# ML estimates for materials that may not exist

cubic Ag3PO4(110)/cubic CaS(100) was studied in ML-r²SCAN+rVV10 with HSE06 band edges, where its valence band lineup (Ag3PO4 measured from CaS) equals -0.41 eV.

Within ML-r²SCAN+rVV10 with HSE06 band edges, cubic Li2Te(111)/tetragonal LaOF(001) is found to have a valence band lineup (Li2Te measured from LaOF) of 2.08 eV.

Within ML-r²SCAN+rVV10 with HSE06 band edges, orthorhombic BaMgF4(010)/tetragonal ZnP2(001) is found to have a valence band lineup (BaMgF4 measured from ZnP2) of -5.36 eV.

rhombohedral NaHF2(01-12)/orthorhombic PbBr2(001) was studied in ML-r²SCAN+rVV10 with HSE06 band edges, where its valence band lineup (NaHF2 measured from PbBr2) equals -3.40 eV.

hexagonal CdSe(0001)A/cubic SnSe(111) was studied in ML-r²SCAN+rVV10 with HSE06 band edges, where its valence band lineup (CdSe measured from SnSe) equals -1.45 eV.

Within ML-r²SCAN+rVV10 with HSE06 band edges, tetragonal BaHfN2(001)/tetragonal Cu2CdSiTe4(001) is found to have a valence band lineup (BaHfN2 measured from Cu2CdSiTe4) of 0.10 eV.

Within ML-r²SCAN+rVV10 with HSE06 band edges, cubic GaP(111)B/cubic MgSe2(100) is found to have a valence band lineup (GaP measured from MgSe2) of 0.31 eV.

P63/mmc InGaO3(11-20) on Pm-3m CsCl(110) was studied in ML-r²SCAN+rVV10 with HSE06 band edges, where its valence band lineup (InGaO3 measured from CsCl) equals 0.63 eV.

cubic CaS(100)/trigonal SiO2(01-11) was studied in ML-r²SCAN+rVV10 with HSE06 band edges, where its valence band lineup (CaS measured from SiO2) equals 2.57 eV.

Within ML-r²SCAN+rVV10 with HSE06 band edges, fergusonite GdNbO4(010)/hexagonal CdS(11-20) (remark: 4f levels left out) is found to have a valence band lineup (GdNbO4 measured from CdS) of -1.76 eV.

cubic Cs2GeF6(111)/hexagonal BaAgSb(0001) was studied in ML-r²SCAN+rVV10 with HSE06 band edges, where its valence band lineup (Cs2GeF6 measured from BaAgSb) equals -7.25 eV.

Within ML-r²SCAN+rVV10 with HSE06 band edges, tetragonal MgF2(110)/tetragonal ZrO2(101) is found to have a valence band lineup (MgF2 measured from ZrO2) of -2.55 eV.

orthorhombic FeP2(101)/cubic Ge(110), lattice match 2 was studied in ML-r²SCAN+rVV10 with HSE06 band edges, where its valence band lineup (FeP2 measured from Ge) equals -0.85 eV.

Within ML-r²SCAN+rVV10 with HSE06 band edges, Pnma LaInO3(100) on Pnma MoO3(100) is found to have a valence band lineup (LaInO3 measured from MoO3) of 2.04 eV.

Within ML-r²SCAN+rVV10 with HSE06 band edges, C2/c Nb2O5(100) on Cmcm Al2TiO5(010) is found to have a valence band lineup (Nb2O5 measured from Al2TiO5) of 0.14 eV.

cubic PtP2(110)/orthorhombic NiFe2O4(100) [spinel (110)] was studied in ML-r²SCAN+rVV10 with HSE06 band edges, where its valence band lineup (PtP2 measured from NiFe2O4) equals 0.66 eV.

Within ML-r²SCAN+rVV10 with HSE06 band edges, orthorhombic KAuO2(011)/rhombohedral MoS2(0001) is found to have a valence band lineup (KAuO2 measured from MoS2) of -0.60 eV.

Within ML-r²SCAN+rVV10 with HSE06 band edges, cubic PbSe(100)/cubic KBr(110) is found to have a valence band lineup (PbSe measured from KBr) of 2.74 eV.

triclinic HfZrO4(101) [baddeleyite (-101)]/monoclinic La2Si2O7(011) was studied in ML-r²SCAN+rVV10 with HSE06 band edges, where its valence band lineup (HfZrO4 measured from La2Si2O7) equals 0.06 eV.

hexagonal CdS(11-20)/cubic Gd3Ga5O12(110) was studied in ML-r²SCAN+rVV10 with HSE06 band edges (remark: 4f levels left out), where its valence band lineup (CdS measured from Gd3Ga5O12) equals 1.39 eV.

Within ML-r²SCAN+rVV10 with HSE06 band edges, tetragonal WO3(001)/cubic BP(100) is found to have a valence band lineup (WO3 measured from BP) of -1.89 eV.

rock-salt TmN(100)/orthorhombic SrCaSn(001) was studied in ML-r²SCAN+rVV10 with HSE06 band edges (remark: 4f levels left out), where its valence band lineup (TmN measured from SrCaSn) equals -1.31 eV.

Pnma SrTa2O6(001) on P-4m2 InGaP2(112) [zincblende (110)] was studied in ML-r²SCAN+rVV10 with HSE06 band edges, where its valence band lineup (SrTa2O6 measured from InGaP2) equals -3.38 eV.

Within ML-r²SCAN+rVV10 with HSE06 band edges, Fm-3m CdF2(110) on P21/m PbTi3O7(100) is found to have a valence band lineup (CdF2 measured from PbTi3O7) of -3.01 eV.

Cmc21 Al4CO4(010) on I4/mmm Ca4As2O(001), fit 2 was studied in ML-r²SCAN+rVV10 with HSE06 band edges, where its valence band lineup (Al4CO4 measured from Ca4As2O) equals -3.42 eV.

orthorhombic LaScO3(100)/trigonal SrZn2As2(10-11) was studied in ML-r²SCAN+rVV10 with HSE06 band edges, where its valence band lineup (LaScO3 measured from SrZn2As2) equals -3.50 eV.

F-43m SiC(110) on P42/mnm MgTa2O6(100) was studied in ML-r²SCAN+rVV10 with HSE06 band edges, where its valence band lineup (SiC measured from MgTa2O6) equals 2.21 eV.

orthorhombic AlGaN2(100) [wurtzite (11-20)]/cubic C(110) was studied in ML-r²SCAN+rVV10 with HSE06 band edges, where its valence band lineup (AlGaN2 measured from C) equals -1.32 eV.

Pa-3 PtP2(100) on Fd-3m Ge(111) was studied in ML-r²SCAN+rVV10 with HSE06 band edges, where its valence band lineup (PtP2 measured from Ge) equals -0.80 eV.

trigonal Nd2O2Se(01-11)/orthorhombic Sr2Sn(001) was studied in ML-r²SCAN+rVV10 with HSE06 band edges (remark: 4f levels left out), where its valence band lineup (Nd2O2Se measured from Sr2Sn) equals -2.42 eV.

hexagonal SrAgP(0001)/cubic Si(111), lattice match 3 was studied in ML-r²SCAN+rVV10 with HSE06 band edges, where its valence band lineup (SrAgP measured from Si) equals 0.59 eV.

α-BiTaO4(010)/antifluorite Li2O(111) was studied in ML-r²SCAN+rVV10 with HSE06 band edges, where its valence band lineup (BiTaO4 measured from Li2O) equals -0.57 eV.